Crystal  Symmetry  Case  Functional  Remark  Result
BaCaTi2O6(110)  Fm-3m  -  ML-r2SCAN meta-GGA  -  ionisation energy 6.27 eV
P4/nmm SnO(001) on F-43m InP(110), fit 2  -  -  ML-r2SCAN+rVV10 with HSE06 band edges  -  valence band lineup (SnO measured from InP) 0.63 eV
Zr8Be3Nb3Bi3B10  P-3m1  -  ML-r2SCAN, quasi-harmonic to first order  -  r2SCAN-calculated average linear thermal expansivity at T = 300 K 7.1 ppm/°C
NiHf2ZnAl8  Imm2  -  ML-r2SCAN meta-GGA  -  predicted band gap 0.00 eV
monolayer ZrSe3 on MoSi2(110)  -  -  ML-r2SCAN+rVV10 with HSE06 band edges  this method failed a lab check  barrier height ΦBn 0.30 eV
LaAlO3  R-3c  Mg on Al's site, in the growth that favours it most  ML-r2SCAN with HSE06 band edges  further charges may be stable  defect formation energy at mid-gap -0.55 eV
Cu2CdGeTe2Se2(100)  C2  -  ML-r2SCAN+rVV10  -  ionisation energy 4.84 eV
Cs3In5Si4O14  P-6m2  -  ML-r2SCAN meta-GGA  -  effective mass of a hole (m*h) 3.9 m0
amorphous Ni0.66B0.25Si0.09 alloy  -  -  ML-r2SCAN meta-GGA  a learned potential made the glass  ΔE_form -0.22 eV atom⁻¹
CaPb2O5  Cmcm  Pb vacancy defect (Vac_Pb)  ML-HSE06 hybrid DFT  further charges may be stable  (0/-) charge transition level above the VBM 1.65 eV
NiBBi  Pc  -  ML-r2SCAN meta-GGA  -  direction-averaged coefficient of linear thermal expansion (CLTE) at 300 K 13.2 ppm/°C
V2Mo5  C2/m  -  ML-r2SCAN meta-GGA  -  Drude plasma energy ħΩ_p 6.78 eV
NaLuBeO3  Immm  (103) surface  ML-r2SCAN meta-GGA  -  surface energy γ 0.93 J m⁻²
a-ZrO2 with a Mn3Al overlayer  -  -  ML-r2SCAN meta-GGA  a learned potential made the glass  unrelaxed work of adhesion 2.34 J m⁻²
amorphous tantalum silicon boron aluminum oxynitride (Si/(Ta+Si+B+Al) = 0.28, B/(Ta+Si+B+Al) = 0.17, Al/(Ta+Si+B+Al) = 0.15, N/(N+O) = 0.42)  -  -  ML-r2SCAN+rVV10  a learned potential made the glass  Young modulus 127 GPa
Cr2ReNa(110)  Fm-3m  -  ML-r2SCAN meta-GGA  -  DFT-r2SCAN adsorption energy of atomic hydrogen -0.80 eV
SrAu2O4(110) (I41/a) on titanium monoboride (210) (Pnma), coincidence cell 2  -  -  ML-r2SCAN+rVV10  this method failed a lab check  W_sep 5.25 J m⁻²
Y7Rh2Se2  Imm2  -  ML-r2SCAN meta-GGA  -  formation energy from the elements -1.09 eV atom⁻¹
largely disordered PbPd on amorphous HfO2  -  -  ML-r2SCAN meta-GGA  a learned potential made the glass  unrelaxed work of adhesion 0.35 J m⁻²
fcc indium  -  dilute Y solute  ML-r2SCAN meta-GGA  -  enthalpy of solution from the pure element -1.50 eV
FrSbTe2  C2/c  Te vacancy defect (Vac_Te)  an ML model of the study of a defect (r2SCAN, against HSE06's band edges)  further charges may be stable  ΔHf of the defect at EF = E_VBM + Eg/2 in its most favorable growth limit 1.01 eV
KNaCu6S4  P1  -  ML-r2SCAN+rVV10  -  predicted band gap 0.78 eV
amorphous strontium silicon calcium oxynitride (Si/(Sr+Si+Ca) = 0.35, Ca/(Sr+Si+Ca) = 0.26, N/(N+O) = 0.11)  -  -  ML-r2SCAN meta-GGA  a learned potential made the glass  predicted band gap including tail states 3.07 eV
InNb3(PO4)6  R3  -  ML-r2SCAN meta-GGA  -  rigidity modulus 40.4 GPa
CuSeS  Pmn21  (010) surface  ML-r2SCAN+rVV10  -  surface energy γ 0.40 J m⁻²
single-layer bismuth oxyiodide on a graphite electrode  -  -  ML-r2SCAN+rVV10  -  rigid work of separation 0.26 J m⁻²
Ti3CSb2  Immm  neutral Sb vacancy defect (Vac_Sb), antimony chemical potential at its upper limit  ML-r2SCAN meta-GGA  -  E_f 1.71 eV
sodium antimonate/Sr0.5Ca0.5SnO3 heterostructure, coherently strained to (001)-oriented SrTiO3  -  -  an ML model of a dielectric-dependent hybrid+SOC  this method failed a lab check  valence band lineup (NaSbO3 measured from Sr0.5Ca0.5SnO3) -0.15 eV
IrZnGe  P4/nmm  (001) surface  ML-r2SCAN meta-GGA  -  work function Φ 4.16 eV
amorphous Si56Al44 oxynitride with 21% N  -  -  ML-r2SCAN+rVV10  a learned potential made the glass  ΔE_form -2.60 eV atom⁻¹
lanthanum copper oxyselenide (100) (P4/nmm)/silver aluminum telluride (110) (I-42d)  -  -  ML-r2SCAN+rVV10 with HSE06 band edges  -  valence band lineup (LaCuOSe measured from AgAlTe2) 0.03 eV
In0.25Ga0.75As0.125Sb0.875/In0.25Ga0.75As on GaSb(001)  -  -  ML-HSE06+SOC  this method failed a lab check  valence band lineup (In0.25Ga0.75As0.125Sb0.875 measured from In0.25Ga0.75As) 0.30 eV